Machine-learning estimates, not calculations

| compound | theory | remark | work of separation [J/m²] |
|---|---|---|---|
| film of Pm-3m PrB6(111) on Fm-3m Rb2Te(111) | estimated r2SCAN+rVV10 | this method failed a lab check: work of separation | 0.5 |
| Ce(001) on VSi-ended V3Si(001) (A15 structure) | estimated r2SCAN+rVV10 | this method has passed no lab check, and failed one on pairs that react | 3.1 |
| I4/mmm Gd2BiO2(001) on Pm-3n Mo3Ga(110) | estimated r2SCAN+rVV10 | - | 3.4 |
| R-3m NaInSe2(11-20) on R3m MoS2(0001) | estimated r2SCAN+rVV10 | - | 0.3 |
| film of P6_3mc BeO(0001)A on Pn-3m SiC2N4(111) | estimated r2SCAN+rVV10 | - | 1.2 |
| film of F-43m InP(110) on Pm-3m BaZrO3(100) | estimated r2SCAN+rVV10 | - | 0.7 |
| film of Pnma IrGe(001) on Pbcn CaNb2O6(100) | estimated r2SCAN+rVV10 | this method failed a lab check: work of separation | 1.1 |
| film of Fm-3m PbS(110) on I4/mcm SrS2(001) | estimated r2SCAN+rVV10 | - | 0.7 |
| film of Cmcm Fe3Al2Si4(021) on Fm-3m Au(110) | estimated r2SCAN+rVV10 | - | 2.8 |
| film of Pmmn Cu3Ge(100) on Cmcm Zr3AlN(021) | estimated r2SCAN+rVV10 | - | 3.4 |
| film of Pm-3n Nb3Sn(110) on Cc Cu2GeS3(010) | estimated r2SCAN+rVV10 | this method failed a lab check: work of separation | 3.7 |
| RuAl(110)–B-ended AlB2(0001) (aluminium diboride type) interface | estimated r2SCAN+rVV10 | this method has passed no lab check, and failed one on pairs that react | 4.1 |
| film of Fm-3m RbH(110) on Fm-3m LiI(111) | estimated r2SCAN+rVV10 | - | 0.5 |
| film of P-3m1 Co2AlSi2(11-20) on P6_3/mmc Mg(0001) | estimated r2SCAN+rVV10 | - | 2.1 |
| Im-3m Nb(111) on F-43m AlP(100) | estimated r2SCAN+rVV10 | this method failed a lab check: work of separation | 3.9 |
| C2/m NbSb2(10-1) on Fm-3m YH2(111) | estimated r2SCAN+rVV10 | - | 1.5 |
| film of Fm-3m Rb2SnCl6(100) on I4_1/a AgTcO4(112) | estimated r2SCAN+rVV10 | - | 0.4 |
| film of P4/mmm TiAl(101) on P4/mmm K2PdCl4(001) | estimated r2SCAN+rVV10 | this method failed a lab check: work of separation | 1.7 |
| film of Pm-3m LaCd(100) on P4/mbm KAlF4(001) | estimated r2SCAN+rVV10 | this method failed a lab check: work of separation | 0.2 |
| Pnna BiNbO4(010) on Fd-3m ZnCr2O4(111) | estimated r2SCAN+rVV10 | - | 1.2 |
| Al(111)–B-ended YB2(0001) (aluminium diboride type) interface | estimated r2SCAN+rVV10 | this method has passed no lab check, and failed one on pairs that react | 3.8 |
| film of P4_2/n Nb3Si(100) on I4/mcm Fe2B(001) | estimated r2SCAN+rVV10 | - | 4.6 |
| film of P6_3/mcm Y5Ge3(10-10) on Pnnm RuAs2(010) | estimated r2SCAN+rVV10 | this method failed a lab check: work of separation | 2.5 |
| film of Pnma IrGe(011) on Fm-3m CoSi2(110) | estimated r2SCAN+rVV10 | - | 3.2 |